Calculated results with some random noise added

Compound & Space group & System & Method & Remark & Result \\
\hline
4H-SiC & - & sulfur in place of one carbon atom next to a C_i interstitial & approximate HSE06 & S_C–C_i(+3) is lower with its parts further apart; the host may rearrange around S_C–C_i(+3); S_C–C_i(+2) is lower with its parts further apart & transition level above valence band (+3/+2) 0.44 eV \\
wurtzite GaN & P63mc & first-neighbour pair formed by one In atom in place of a host Ga atom and a single Mn atom replacing Ga & approximate HSE06 & - & ε(+2/+1) referenced to the valence band edge 0.36 eV \\
zinc-blende GaAs & F-43m & Si_As-V_Ga complex & approximate HSE06 & Si_As–v_Ga can rearrange into a lower defect & ε(-2/-3) above the valence band maximum 0.85 eV \\
bulk hexagonal BN & - & complex of Mg replacing a B atom and a vacancy on the B site & approximate HSE06 & Mg_B–v_B(-1) has rearranged away from the named sites; Mg_B–v_B(-2) may not be converged; Mg_B–v_B can rearrange into a lower defect & -1/-2 ionization level above the VBM 2.62 eV \\
α-Al2O3 & - & complex of Cl substituting for O and one Hf atom in place of a host Al atom at nearest-neighbour separation & approximate HSE06 & Cl_O–Hf_Al(0) has rearranged away from the named sites; the host may rearrange around Cl_O–Hf_Al(0); the host may rearrange around Cl_O–Hf_Al(-2) & transition level for 0/-2 relative to the VBM 7.76 eV \\
monoclinic ZrO2 & P21/c & W_Zr substitution & approximate HSE06 & - & E(+2/+1) − E_VBM 2.82 eV \\
α-quartz SiO2 & - & 1NN complex of the Na_i defect with C occupying one Si site & approximate HSE06 & the host may rearrange around C_Si–Na_i(-1); C_Si–Na_i can rearrange into a lower defect & ε(0/-1) − E_V 5.92 eV \\
bixbyite In2O3 & - & Hf substituting for In next to the N-on-O substitution & approximate HSE06 & - & E(+2/+1) − E_VBM 1.88 eV \\
orthorhombic Si2N2O & - & H_i interstitial beside a vacant Si site & approximate HSE06 & v_Si–H_i(-3) may not be converged & ε(-2/-3) above the valence band maximum 3.15 eV \\
diamond cubic Si & Fd-3m & Sb_Si substitution beside Sb replacing a Si atom & approximate HSE06 & - & position of the +1/0 level above the VBM 1.3 eV \\
monoclinic HfO2 & - & nearest-neighbor pair of S on the O site and Al at a Hf site & approximate HSE06 & Al_Hf–S_O(+7) has rearranged away from the named sites; the host may rearrange around Al_Hf–S_O(+7); Al_Hf–S_O(+7) may not be converged; the host may rearrange around Al_Hf–S_O(+5); Al_Hf–S_O(+5) may not be converged; a level of Al_Hf–S_O may be missing & +7/+5 charge-state transition energy above the VBM 0.2 eV \\
anatase TiO2 & - & F on the O sublattice immediately neighbouring the Ti vacancy & approximate HSE06 & the host may rearrange around F_O–v_Ti(+1) & E(+1/-3) − E_VBM 1.56 eV \\
cubic Y2O3 & Ia-3 & H_i defect as a nearest neighbour of H at an interstitial site & approximate HSE06 & - & location of ε(+2/0) above the valence band edge 2.87 eV \\
CaF2 & Fm-3m & 1NN complex of the Ca vacancy with a single Ca vacancy & approximate HSE06 & v_Ca–v_Ca(-3) may not be converged; v_Ca–v_Ca(-4) may not be converged & transition level above valence band (-3/-4) 3.94 eV \\
cuprite Cu2O & - & Mg occupying one Cu site and substitutional Cl on the O site on neighbouring sites & approximate HSE06 & Cl_O–Mg_Cu(0) can rearrange into a lower defect; Cl_O–Mg_Cu can rearrange into a lower defect & position of the 0/-1 level above the VBM 1.41 eV \\
zinc-blende InP & F-43m & nitrogen replacing a phosphorus atom beside substitutional beryllium on the indium sublattice & approximate HSE06 & - & transition level above valence band (+2/-1) 0.91 eV \\
zircon, ZrSiO4 & - & N substituting for O next to Y occupying one Zr site & approximate HSE06 & - & location of ε(-1/-2) above the valence band edge 2.67 eV \\
beta-Si3N4 & - & C replacing a N atom & approximate HSE06 & - & transition level above valence band (0/-1) 1.93 eV \\
wurtzite ZnO & - & first-neighbour pair formed by an empty Zn lattice site and In occupying one Zn site & approximate HSE06 & - & transition level above valence band (0/-1) 0.6 eV \\
rhombohedral LaAlO3 & - & F on O's site next to Sr on La's site & approximate HSE06 & - & location of ε(+1/0) above the valence band edge 0.1 eV \\
diamond & - & Si on C's site next to a vacancy of C & approximate HSE06 & - & transition level above valence band (-1/-2) 2.22 eV \\
β-Ga2O3 & - & S in place of one O atom & approximate HSE06 & - & transition level above valence band (+2/0) 1.76 eV \\
tungstenite (WS2) & P63/mmc & Mo_W-V_S pair & approximate HSE06 & - & position of the 0/-1 level above the VBM 0.71 eV \\
tetragonal SrTiO3 & I4/mcm & complex of aluminum at a titanium site and magnesium substituting for titanium & approximate HSE06 & sensitive to the host's soft mode; the perfect host can distort, which the reference lacks; the host may rearrange around Al_Ti–Mg_Ti(0) & position of the 0/-1 level above the VBM 0.57 eV \\